Na2ZnS2 (Ibam), at 300 K / ML-r2SCAN meta-GGA / isotope-pure lattice thermal conductivity (LTC) 1.44 W/(m·K)
orthorhombic La₂AuZn₃ (Pmm2), (013) slab / ML-r2SCAN meta-GGA / H adsorption energy (r2SCAN) -0.61 eV